Rough figures, taken from calculations and perturbed at random.

Within the approximate HSE06 + spin-orbit coupling approximation, the valence band lineup (AlAs₀.₄₃₇₅Sb₀.₅₆₂₅ measured from AlAs₀.₆₂₅Sb₀.₃₇₅) for the AlSb₀.₅₆₂₅As₀.₄₃₇₅/AlSb₀.₃₇₅As₀.₆₂₅ heterojunction, (001) orientation, at the in-plane lattice constant of InAs₀.₂₅P₀.₇₅ takes the value 0.00 eV.
The value we adopt for the approximate HSE06 + spin-orbit coupling valence band lineup (InP measured from In₀.₇₅Ga₀.₂₅As) of the InP/Ga₀.₂₅In₀.₇₅As heterojunction, (110) orientation, at the in-plane lattice constant of In₀.₆₂₅Al₀.₃₇₅As is -0.35 eV.
The approximate dielectric-dependent hybrid + spin-orbit coupling prediction for the valence band lineup (β-Al₀.₅In₀.₂₅Ga₁.₂₅O₃ measured from β-Ga₂O₃) of β-Al0.5In0.25Ga1.25O3/β-Ga2O3 on β-Ga2O3(−201) (remark: this method failed a lab check: barrier for holes) is 0.0 eV.
If you need the valence band lineup (BiGa₀.₅Sc₀.₅O₃ measured from BaSnO₃) for the BiSc₀.₅Ga₀.₅O₃/BaSnO₃ heterojunction, (001) orientation, at the in-plane lattice constant of Sr₀.₅Pb₀.₅SnO₃, approximate dielectric-dependent hybrid + spin-orbit coupling gives about 0.78 eV.
If approximate HSE06 + spin-orbit coupling is used for the GaAs/ZnSe₀.₈₇₅S₀.₁₂₅ heterojunction, (110) orientation, at the in-plane lattice constant of GaAs, the resulting valence band lineup (GaAs measured from ZnS₀.₁₂₅Se₀.₈₇₅) is 0.80 eV.
